Calculated results with some random noise added

SiC [P63mc], O(i)^0, 4H
functional: approximate r2SCAN
migration barrier (within the (0 0 1) plane): 3.16 eV

SiO2 [P3221], N on O moving with a neighbouring V_O in charge state +1, α-quartz
functional: approximate r2SCAN
remark: r2SCAN's barrier changed by -0.33 eV from the smaller supercell to the larger, so it may not be converged in the cell's size; In r2SCAN a form with the empty site further from the guest, or the host further rearranged, lies up to 1.1 eV below the lowest compact form; The r2SCAN search in 72 sites also met a path whose top is at only about 3.4 eV
migration barrier (in all three dimensions): 4.64 eV

Sc2O3 [Ia-3], Co interstitial in the +1 charge state, bixbyite, unpaired electrons: 2
functional: approximate r2SCAN
migration energy (in all three dimensions): 1.7 eV

Ir [Fm-3m], O migration by the interstitial mechanism, fcc
functional: approximate r2SCAN
migration energy (in all three dimensions): 2.67 eV